A fitted model's guesses for real and hypothetical materials (not first-principles results)

At the ML-DFT-r2SCAN level, Y2NbO5 (100) (Pnma, no. 62) (from the bulk band edges) shows an ionization potential of 3.20 eV.

According to ML-DFT-HSE06, Na3Nb3O6(LaO3)2 (10-10) (P-62m, no. 189) (from the bulk band edges) has an ionization potential of 7.19 eV.

At the ML-DFT-HSE06 level, Sc4MnO6 (10-11) (R-3c, no. 167) (from the bulk band edges) shows an ionization potential of 4.13 eV.

According to ML-DFT-r2SCAN, the (320) surface of KAgGeO3 (Pna21) (from the bulk band edges) has an ionization potential of 5.24 eV.

According to ML-DFT-HSE06, the (001) surface of SrNb2O6 (C2/m) (from the bulk band edges) has an ionization potential of 6.19 eV.

According to ML-DFT-r2SCAN, the (110) surface of CsRbNa2ZrO4 (Ima2) (from the bulk band edges) has an ionization potential of 3.32 eV.

At the ML-DFT-HSE06 level, the (10-14) surface of BaCN2 (R-3m) (from the bulk band edges) shows an ionization potential of 4.87 eV.

At the ML-DFT-HSE06 level, CaMg2MoO6 (22-43) (R3, no. 146) (from the bulk band edges) shows an ionization potential of 7.57 eV.

At the ML-r²SCAN+rVV10 level, Zn2Sn2As3P (100) (C2, no. 5) (from the bulk band edges) shows an ionization potential of 5.11 eV.

At the ML-DFT-r2SCAN level, Cs2Ba4Bi4Rh4O17 (10-2) (P1, no. 1) (from the bulk band edges) shows an ionization potential of 3.33 eV.

At the ML-DFT-HSE06 level, CaZnTi2O6 (10-1) (C2/c, no. 15) (from the bulk band edges) shows an ionization potential of 8.04 eV.

At the ML-DFT-r2SCAN level, SrLa2O4 (100) (Pnma, no. 62) (from the bulk band edges) shows an ionization potential of 3.97 eV.

At the ML-DFT-HSE06 level, the (10-1) surface of Y2Te3 (C2/m) (from the bulk band edges) shows an ionization potential of 5.30 eV.

According to ML-DFT-HSE06, Li10Lu10O19 (100) (P2, no. 3) (from the bulk band edges) has an ionization potential of 3.10 eV.

According to ML-DFT-r2SCAN, the (102) surface of TbO(NO3) (P-421m, no. 113) (from the bulk band edges) (remark: 4f levels left out) has an ionization potential of 7.41 eV.

According to ML-r²SCAN+rVV10, Sr3In2As4 (101) (C2/c, no. 15) (from the bulk band edges) has an ionization potential of 3.68 eV.

At the ML-DFT-HSE06 level, Bi2Mg2Te5 (10-15) (P-3m1, no. 164) (from the bulk band edges) shows an ionization potential of 5.12 eV.

At the ML-r²SCAN+rVV10 level, Ba6Te2PdSe9 (013) (Pnma, no. 62) (from the bulk band edges) shows an ionization potential of 4.37 eV.

At the ML-DFT-r2SCAN level, the (101) surface of Ba2SrZrSe5 (Pnma) (from the bulk band edges) shows an ionization potential of 4.79 eV.

At the ML-DFT-r2SCAN level, YAgSe2 (010) (Cm, no. 8) (from the bulk band edges) shows an ionization potential of 5.21 eV.

According to ML-DFT-r2SCAN, CaIn2O4 (110) (C2/c, no. 15) (from the bulk band edges) has an ionization potential of 5.94 eV.

According to ML-DFT-r2SCAN, C13H13ClN2O2 (001) (C2/m, no. 12) (from the bulk band edges) has an ionization potential of 5.47 eV.

At the ML-DFT-HSE06 level, Ra3TiO5 (114) (I4/mcm, no. 140) (from the bulk band edges) shows an ionization potential of 2.88 eV.

According to ML-DFT-HSE06, the (001) surface of Ba8SrHfBe4N10 (P4/n) (from the bulk band edges) has an ionization potential of 1.87 eV.